A fitted model's guesses.

Calculations on a Pt₃W/amorphous HfO₂ stack, with 4.5 O/nm² at the interface with ML-r²SCAN (remark: a learned potential made the glass; this method failed a lab check) yield an effective work function (EWF) of 5.31 eV.
Calculations on Ba₂AgZn₄Ga₃ (P4̄m2, #115) with ML-r²SCAN yield a predicted VBM–CBM gap of 0.00 eV.
With ML-r²SCAN+U and HSE06, we obtain for CaMn(SO₄)₂ (C2/c, #15) an electronic dielectric constant of 2.60.
With ML-HSE, we obtain for Sr3Al3SbGe2O14 (P1) an electronic dielectric constant of 2.92.
Calculations on CsGaCl₃ (Pnna, #52) with ML-r²SCAN+rVV10 yield an effective mass of electrons of 1.60 m_e.
With ML-r²SCAN, we obtain for a crystalline TaTiN₂/amorphous HfO₂ stack, with 7 O/nm² at the interface (remark: a learned potential made the glass; this method failed a lab check) an effective work function (EWF) of 5.18 eV.
Calculations on a (011)-oriented SrGe₄Te₅ surface (Immm, #71) (from the bulk band edges) with ML-r²SCAN+rVV10 yield an ionisation energy of 4.50 eV.
With ML-r²SCAN, we obtain for a NiGa/ZnO(101̄0) stack an interfacial energy γ of 1.11 J/m².
With ML-r²SCAN with hybrid band edges, we obtain for an amorphous Hf₀.₇Nb₀.₃O₂.₁₅/ML MoS₂ gate stack (remark: a learned potential made the glass; this method failed a lab check) an electron barrier height of 1.34 eV.
Calculations on the InGaAs (In content 37.5%)/InAsP (P content 75%) interface on a (110) ZnS₀.₂₅Te₀.₇₅ substrate with ML-HSE06 + spin-orbit coupling (remark: this method failed a lab check) yield a valence band offset ΔEv (positive if lower in InAs₀.₂₅P₀.₇₅) of 0.30 eV.
Calculations on the InAsP (P content 43.75%)/InAlAs (In content 81.25%) interface on a (001) InAs substrate with ML-HSE06 + spin-orbit coupling (remark: this method failed a lab check) yield a conduction band offset ΔEc (positive if lower in InAs₀.₅₆₂₅P₀.₄₃₇₅) of 0.04 eV.
With ML-r²SCAN+rVV10 with HSE06 band edges, we obtain for Pm-3m TbHg(110) on F-43m InP(111)A, fit 2 (remark: this method failed a lab check; 4f levels left out) an electron Schottky barrier of 0.35 eV.